Surrogate-model predictions

Q: What does surrogate r²SCAN+rVV10 give for an anti-ThCr2Si2-type Gd2BiO2(101)/rhombohedral nickel(II) sulfide (02-21) junction?
A: The ideal work of separation is 1.8 J m⁻².

Q: What does surrogate r²SCAN+rVV10 give for a cubic iridium(110)/α-Co2Si(100) junction?
A: The ideal work of separation is 5.81 J m⁻².

Task: estimate the surrogate r²SCAN+rVV10 result for a cubic ScPt(110)/hexagonal Pt2Ge(10-10) junction.
Answer: ideal work of separation 3.36 J m⁻²

Task: estimate the surrogate r²SCAN+rVV10 result for Fm-3m Th(100) on C2/m Ca3V2O8(11-2) (remark: this method failed a lab check: work of separation).
Answer: ideal work of separation 1.78 J m⁻²

Q: What does surrogate r²SCAN+rVV10 give for a hexagonal scandium diboride (11-20)/orthorhombic zinc monoarsenide (001) junction (remark: this method failed a lab check: work of separation)?
A: The ideal work of separation is 2.39 J m⁻².

Task: estimate the surrogate r²SCAN+rVV10 result for a tetragonal copper cadmium tin sulfide (001)/rhombohedral MgAl2Se4(0001) junction.
Answer: ideal work of separation 0.23 J m⁻²

Q: What does surrogate r²SCAN+rVV10 give for an orthorhombic iron monoboride (001)/hexagonal rhenium(0001) junction?
A: The ideal work of separation is 4.42 J m⁻².

Q: What does surrogate r²SCAN+rVV10 give for a hexagonal vanadium aluminum carbide (0001)/cubic Mo3Ga(100) junction?
A: The ideal work of separation is 5.15 J m⁻².

Q: What does surrogate r²SCAN+rVV10 give for a rutile-type iridium oxide (101)/FeB-type titanium monoboride (001) junction?
A: The ideal work of separation is 4.94 J m⁻².

Task: estimate the surrogate r²SCAN+rVV10 result for a cubic Sc3InN(110)/cuprite cuprous oxide (110) junction (remark: this method failed a lab check: work of separation).
Answer: ideal work of separation 3.93 J m⁻²

Q: What does surrogate r²SCAN+rVV10 give for a trigonal IrGe4(10-11)/cubic boron phosphide (110) junction (remark: this method failed a lab check: work of separation)?
A: The ideal work of separation is 1.77 J m⁻².

Task: estimate the surrogate r²SCAN+rVV10 result for a rhombohedral La4Ti3O12(0001)/hexagonal gallium(II) sulfide (0001) junction.
Answer: ideal work of separation 0.36 J m⁻²

Q: What does surrogate r²SCAN+rVV10 give for P63/mmc LiO(10-10) on Pnma BiCuS2(001)?
A: The ideal work of separation is 0.37 J m⁻².

Task: estimate the surrogate r²SCAN+rVV10 result for I-42d CdSiAs2(110) on Fm-3m CaO(100).
Answer: ideal work of separation 0.41 J m⁻²

Task: estimate the surrogate r²SCAN+rVV10 result for a monoclinic cobalt monogermanide (110)/bct indium(101) junction.
Answer: ideal work of separation 2.33 J m⁻²

Task: estimate the surrogate r²SCAN+rVV10 result for a body-centered cubic tungsten(100)/rhombohedral antimony(0001) junction.
Answer: ideal work of separation 2.77 J m⁻²

Q: What does surrogate r²SCAN+rVV10 give for a cubic cobalt disilicide (111)/A15 trichromium silicide (111) junction?
A: The ideal work of separation is 5.04 J m⁻².

Q: What does surrogate r²SCAN+rVV10 give for a tetragonal PdHg(110)/tetragonal niobium arsenide (103) junction?
A: The ideal work of separation is 1.72 J m⁻².

Q: What does surrogate r²SCAN+rVV10 give for a Chevrel-phase Mo3Te4(11-20)/face-centered cubic platinum(111) junction?
A: The ideal work of separation is 2.05 J m⁻².

Task: estimate the surrogate r²SCAN+rVV10 result for a NiAs-type rhodium monotelluride (10-10)/orthorhombic indium monosulfide (100) junction (remark: this method failed a lab check: work of separation).
Answer: ideal work of separation 0.41 J m⁻²

Task: estimate the surrogate r²SCAN+rVV10 result for a cubic vanadium nitride (100)/face-centered cubic lead(111) junction.
Answer: ideal work of separation 0.87 J m⁻²

Q: What does surrogate r²SCAN+rVV10 give for a cubic LaPb3(100)/CsCl-type HoRh(110) junction?
A: The ideal work of separation is 1.9 J m⁻².

Task: estimate the surrogate r²SCAN+rVV10 result for a B2 NdCd(110)/cubic magnesium stannide (110) junction (remark: this method failed a lab check: work of separation).
Answer: ideal work of separation 1.46 J m⁻²

Task: estimate the surrogate r²SCAN+rVV10 result for P-31c Ti6O(10-10) on Pmmn Cu3Ge(100).
Answer: ideal work of separation 3.38 J m⁻²